None of the values below was calculated or measured; each is a machine-learned estimate of what the named method would yield. Some random noise has been added.

ML-HSE06 puts the neutral-pair binding energy (positive when the pair is more stable than its separate neutral parts) for Ge on the Hf sublattice directly beside Ge occupying one Si site in HfSiO4 (I41/amd) at 0.6 eV.
The binding energy (energy released when two neutral defects form a neutral pair) for the nearest-neighbour pair of Ga occupying one Cu site and Cl at a site normally held by O in cuprite Cu2O, according to ML-HSE06, is about 0.5 eV.
In this work, the pair binding strength (energy by which the neutral pair lies below its separate neutral constituents) for a pair of adjacent defects in GaSb comprising a single H atom replacing Sb and the Nb_i defect at the ML-HSE06 level is about 2.28 eV.
Q: What is the ML-HSE06 defect binding energy (pair and separate parts all uncharged, positive means bound) for a complex of Co substituting for B and one S atom in place of a host N atom at nearest-neighbour separation in BN (P63/mmc)? A: 3.52 eV.
The predicted defect-pair binding energy for a complex of an extra Cu atom between lattice sites and the In monovacancy at nearest-neighbour separation in InGaAs2 (remark: all defects neutral), using ML-HSE06, is 2.6 eV.
Our ML-HSE06 estimate of the binding energy for the 1NN complex of the W_i defect with one Te atom in place of a host O atom in monoclinic HfO2 (remark: all defects neutral) is about 0.1 eV.
Going by ML-HSE06, the neutral binding energy (referenced to the two isolated neutral defects, positive if pairing is favoured) for Si substituting for Al immediately neighbouring Se at a site normally held by As in AlAs (F-43m) should be about -0.36 eV.
Within the ML-HSE06 approximation, the pair binding energy for the As-on-O substitution as a nearest neighbour of the Al interstitial in β-Ga2O3 (remark: all defects neutral) takes the value about 2.10 eV.
Estimated pair binding energy for the 1NN complex of an added Au atom on top of the layer with substitutional Zr on the W site in monolayer WS2 (remark: all defects neutral) (ML-HSE06): 1.0 eV.
The binding energy (separated minus paired, all defects neutral) obtained with ML-HSE06 for the nearest-neighbour pair of the B_i defect and one C atom in place of a host F atom in CaF2 is 6.6 eV.
System: the F_i defect adjacent to Cl substituting for C in 4H-SiC (remark: all defects neutral); functional: ML-HSE06; pairwise binding energy: about 3.1 eV.
The value we adopt for the ML-HSE06 binding energy of the nearest-neighbour configuration of Sc at a site normally held by Ti and Se at a site normally held by O in rutile TiO2 (remark: all defects neutral) is 0.9 eV.
Result for TiO2 (I41/amd) containing a single W interstitial and the Zn interstitial as nearest neighbours (remark: all defects neutral), ML-HSE06 level, binding energy: -0.12 eV.
We consider Fe substituting for Sr directly beside Co at an interstitial site in SrTiO3, for which the ML-HSE06 association energy (energy released on pairing, with all species neutral) is 1.8 eV.
Applied to the 1NN complex of an interstitial Ti atom with a single Cl interstitial in C (Fd-3m), ML-HSE06 gives the binding energy (energy released when two neutral defects form a neutral pair) as about 6.6 eV.
In the ML-HSE06 description of the nearest-neighbour configuration of the Zr_i defect and one Be atom in place of a host Zn atom in ZnSe (F-43m), the complex binding energy (sum of the two neutral formation energies minus that of the neutral pair) is about 1.1 eV.
If you need the pairing energy (isolated neutral defects minus neutral pair, positive if bound) for one Bi atom in place of a host Si atom as a nearest neighbour of a single Li atom replacing Si in ZrSiO4 (I41/amd), ML-HSE06 gives 6.7 eV.
This section concerns a pair of adjacent defects in CaF2 comprising an interstitial Cl atom and interstitial Hf, whose neutral binding energy (referenced to the two isolated neutral defects, positive if pairing is favoured) in ML-HSE06 is about 8.23 eV.
